two-layer CaHBr slab by ML-r2SCAN+rVV10 (remark: this method failed a lab check) → separation energy per unit area 0.278 J/m^2
monoclinic La2CuB4O10 [P2_1], absolute temperature 300 K by ML-DFT-r2SCAN → monoisotopic lattice thermal conductivity 4.6 W/mK
tetragonal GeSe2 [I-42d], In incorporated on the Ge sublattice, at the chemical potential limit most favorable to the defect by ML-r2SCAN+rVV10 with HSE06 band edges (remark: further charges may be stable) → midgap formation energy 0.25 eV
interface of GaAs0.6875P0.25Sb0.0625 with Si, strained to GaAs (001) by ML-HSE06 + SOC (remark: this method failed a lab check) → conduction band offset ΔE_c (positive if lower in GaAs0.6875P0.25Sb0.0625) -0.72 eV